Mg2PdAl3 (space group R-3m); ML-DFT (r2SCAN); unscreened plasma frequency: 6.08 eV